Estimates, from a fitted model

Table. ML-estimated band gap energy [electron-volts].
K2.76Ag0.24VS4 1.86
RbTa2PO8 4.20
Ga1.84Cu0.16S2.7 2.59
Zr0.92Hf0.08Mo2O8 3.33
CaY2PdO5 2.39
Tm2Te4S11 1.46
EuLa0.98Y0.02CuS3 1.82
K2Sr3Te4 3.01